Output of a DFT surrogate

Formula; Symmetry; Case; Functional; Remark; Result
Cu₄WO₅(001) surface; Pma2; from the bulk band edges; ML-r2SCAN; -; ionization energy 5.06 eV
BaNi₂Sb₂; P2₁/m; -; ML-r2SCAN; -; intraband plasma frequency 3.65 eV
K₂ZrV₅Ge₂; I4/mmm; -; ML-r²SCAN+rVV10; -; shear modulus 20.8 GPa
interface of β-Al₀.₇₅In₀.₂₅GaO₃ with β-AlGaO₃ on a (010) β-Ga₂O₃ substrate; -; -; an ML model of a dielectric-dependent hybrid + SOC; this method failed a lab check; electron barrier from β-Al₀.₇₅In₀.₂₅GaO₃ into β-AlGaO₃ 0.57 eV
YRuB₂; Pnma; -; ML-r2SCAN; -; intraband plasma frequency 1.96 eV
Ba₃YIrO₆; R3̄c; -; ML-r2SCAN; -; electron effective mass m* 1.65 m₀
TaNb3Te8; Pm; -; ML-r²SCAN+rVV10; -; predicted bandgap 0.00 eV
ordered Ga₀.₂Al₀.₈N; I4̄; Mg(Ga); ML-HSE06; further charges may be stable; transition level ε(0/-) measured from the VBM 0.73 eV